Cu1 Li1 Te1 in F-43m, no. 216 was studied in ML-HSEsol, where its formation energy equals -0.7 eV/atom.